The numbers that follow are not calculations or measurements: all are machine-learned estimates of what the specified method would give. Some random noise has been added.

The entry for In(101) on NbB(010) (CrB structure) with 13.1 atoms/nm² of O trapped beneath the film (remark: not checked against measurements) records the ML-r2SCAN interfacial work of separation (both surfaces relaxed, impurity retained by the one that binds it more strongly) as 1.20 J/m2.
For the Ni(111)/Si3N4(0001) (β-silicon nitride structure) junction incorporating 4.0 atoms/nm² of F (remark: not checked against measurements), the work of separation expected from ML-r2SCAN is 0.81 J/m².
As for In0.5Ga0.5As, with In and Ga in alternate (001) planes (the real alloy is mostly random) containing the Sb_As substitutional defect and the Zr_In substitutional defect as nearest neighbours, the binding energy (drop in energy from two distant neutral defects to one neutral pair) with ML-HSE06 comes out at 0.2 eV.
The binding energy (cost of moving the two defects far apart, all species neutral) that ML-HSE06 assigns to W substituting for Ge immediately neighbouring W substituting for Ge in Ge is 1.63 eV.
The ML-r2SCAN functional places the dopant segregation energy (best interface site relative to the semiconductor interior, negative if the interface is preferred) for the IrO2/Si(110) heterointerface hosting one Zn atom in place of a host Si atom (remark: an idealized interface) at about -1.1 eV.
With the ML-r2SCAN+rVV10 functional, the relaxed work of adhesion for the interface between Bi(0001) and MgB-ended MgB2(10-14) (aluminium diboride structure) containing B at 4.9 atoms per nm² (remark: this method has passed no lab check, and failed one on pairs that react) works out to about 0.6 J/m².
Going by ML-HSE06, the complex binding energy (sum of the two neutral formation energies minus that of the neutral pair) for the Te_Si substitutional defect and a single Hf interstitial in adjacent positions in the Si (Fd-3m) lattice should be about 0.68 eV.
Checked the ML-HSE06 binding energy (neutral pair relative to its separate neutral parts, positive if bound) for the Ge-on-Zn substitution as a nearest neighbour of an extra vanadium atom between lattice sites in ZnTe (F-43m) and got 1.2 eV.
Entry for the complex formed when an interstitial S atom joins the vacancy-dopant cluster Te2V in germanium (remark: all defects neutral): ML-HSE06 interstitial trapping energy = 1.9 eV.
In ML-HSE06, the defect binding energy (pair and separate parts all uncharged, positive means bound) associated with the nearest-neighbour configuration of Ti at a site normally held by Si and the Br_Si substitutional defect in Si (Fd-3m) is 2.01 eV.
Note on molybdenum disilicide-type WSi2(110) coated with Pb(001), with 9.2e14 atoms/cm² of F at the boundary (remark: this method has passed no lab check, and failed one on pairs that react): work of separation (relaxed separated slabs minus the joined interface, per unit area, with the impurity on its preferred side) with ML-r2SCAN+rVV10 is about 0.94 J/m².
For a cluster of three Sn and one Mg substituted next to a vacancy in silicon (remark: all defects neutral), the ML-HSE06 total binding energy is 4.25 eV.
Turning to a pair of adjacent defects in GaP comprising the Li_i defect and the Co interstitial (remark: all defects neutral), the ML-HSE06 defect-pair binding energy amounts to 0.95 eV.
For the Ga_Si substitutional defect adjacent to the C-on-Ge substitution in SiGe (F-43m), the neutral-state binding energy expected from ML-HSE06 is 0.5 eV.
With exchange and correlation described by ML-r2SCAN, the energy of segregation (dopant at the optimal interface site minus dopant in the semiconductor) for Cr3Si (A15) on Si(110) with substitutional Sn on the Si site at the interface (remark: an idealized interface) is -0.40 eV.
For a system consisting of a pair of adjacent defects in HfO2 (P21/c) comprising substitutional Se on the O site and the Zr_i defect, the ML-HSE06 neutral-pair binding energy (positive when the pair is more stable than its separate neutral parts) is 0.2 eV.
